Neural-network predictions for known or invented materials (not first-principles results).

We ran ML-r2SCAN on Cr14 Ti1 W1 (space group No. 65) and found that its resistivity times mean free path along best axis is 23 ×10⁻¹⁶ Ω m².